{"formula": "nickel monoaluminide (110) coating on zinc oxide (11−20) (wurtzite structure)", "xc": "ML-r2SCAN+rVV10 with HSE06 band edges", "Schottky barrier Φ_n [eV]": -0.07}